a La0.5Bi0.5Al0.5Sc0.5O3/PbSnO3 heterostructure (substrate: LaInO3(001)) was studied in an ML model of a dielectric-dependent hybrid with spin–orbit coupling (remark: this method failed a lab check), where its ΔEc (PbSnO3 relative to La0.5Bi0.5Al0.5Sc0.5O3) equals -0.70 eV.